{"formula": "KLaS2(0001) (R-3m)/CaF2(110) (Fm-3m), coincidence cell 2", "xc": "ML-r2SCAN+rVV10 with HSE06 band edges", "ΔEv (KLaS2 relative to CaF2) [eV]": 4.4}
{"formula": "Ba3BeSb3O10", "sg": "P6_3mc, no. 186", "xc": "ML-r2SCAN+U and HSE06", "total (electronic + ionic) dielectric constant": 21}
{"formula": "ordered Cu3Ta0.5Nb0.5Se4", "sg": "F-43m, no. 216", "xc": "ML-r2SCAN and HSE06", "clamped-ion dielectric permittivity ε(∞)": 6.2}
{"formula": "Ba5SnTe6", "sg": "C2/m", "case": "Rh on Sn's site, in the growth that favours it most", "xc": "ML-r2SCAN+rVV10 with HSE06 band edges", "remark": "further charges may be stable", "defect formation enthalpy with the Fermi energy at midgap [eV]": 1.7}
{"formula": "Cd3Ti2O7", "sg": "I4/mmm", "case": "(001) surface", "xc": "ML-r2SCAN", "specific surface energy [J/m^2]": 0.9}
{"formula": "amorphous SiO2–HfO2 dielectric stack incorporating a layer of Be–P–O with cation fractions of 50% Be and 50% P", "xc": "ML-r2SCAN", "remark": "a learned potential made the glass; this method failed a lab check; the HfO2 is largely crystalline", "Vt shift [V]": -0.13}
{"formula": "Sc2Ti2InFeO10", "sg": "C2/c, no. 15", "xc": "ML-r2SCAN+U", "effective hole mass [mₑ]": 6}
{"formula": "Cu3Au4In", "sg": "I4/mmm, no. 139", "xc": "ML-r2SCAN", "rigidity modulus [GPa]": 24}
{"formula": "P41212 SiO2(001) on P4/nmm BaHI(001)", "xc": "ML-r2SCAN+rVV10 with HSE06 band edges", "ΔEv (SiO2 relative to BaHI) [eV]": -3.2}
{"formula": "SO", "sg": "P2_13, no. 198", "xc": "ML-HSE06", "enthalpy of formation [eV atom⁻¹]": -0.6}
{"formula": "LuHf5Si2B4 (0001)", "sg": "R-3m, no. 166", "xc": "ML-r2SCAN", "electron work function [eV]": 4.1}
{"formula": "ZrMoS5", "sg": "C2, no. 5", "xc": "ML-r2SCAN+rVV10", "predicted bandgap energy [eV]": 0.7}
{"formula": "Bi", "sg": "R-3m, no. 166", "case": "dilute limit of Ag doping", "xc": "ML-r2SCAN+rVV10", "solution enthalpy referenced to the pure solute element [eV]": 1.1}
{"formula": "DyY2", "sg": "P6_3/mmc, no. 194", "xc": "ML-r2SCAN", "intrinsic resistivity at 300 K [μΩ-cm]": 94}
{"formula": "MgPtMoO6", "sg": "R-3", "xc": "ML-r2SCAN", "r2SCAN high-frequency relative permittivity": 6.8}
{"formula": "Y6PtP2S3", "sg": "C2/m, no. 12", "xc": "ML-r2SCAN", "enthalpy of formation [eV atom⁻¹]": -2.0}